compound  functional  remark  n-type SBH [eV]
CaAg on GaN (000-1)  ML-r²SCAN with HSE06 band edges  this method failed a lab check  0.93